Machine-learning estimates, not calculations

HfO2 (Pca21), Lu_Hf substitutional defect and a single Hf vacancy side by side / ML-HSE06 (remark: shallow levels aren't counted) / ε(0/-1) referenced to the valence band edge: 1.08 eV
Hf0.5Zr0.5O2 in hafnia's polar orthorhombic form, with Hf and Zr in alternate (001) planes, S_O-Y_Zr complex / surrogate HSE06 (remark: shallow levels aren't counted) / transition level above valence band (+7/+5): 0.72 eV
silicon, complex of Se on the Si site and an extra, interstitial H atom / ML-HSE06 (remark: shallow levels aren't counted) / transition level above valence band (+1/0): 1.04 eV
4H-SiC (P63mc), complex of Pd at a site normally held by Si and substitutional Al on the Si site at nearest-neighbour separation / surrogate HSE06 (remark: shallow levels aren't counted) / (-2/-3) level measured from the valence band maximum: 2.81 eV